Machine-learning estimates, not calculations

Compound; Method; Remark; Work of separation [J/m^2]
KCl(110) grown on LiO(11-20); estimated r2SCAN+rVV10; -; 0.7
Pm-3m PrHg(111) on P63/mmc Na3Sb(10-10); estimated r2SCAN+rVV10; this method failed a lab check: work of separation; 1
Nb2C(01−12) covered by TiAl(101); estimated r2SCAN+rVV10; this method has passed no lab check, and failed one on pairs that react; 3.3
Pd2Ge(10-10) grown on CaO2(001); estimated r2SCAN+rVV10; this method failed a lab check: work of separation; 0.9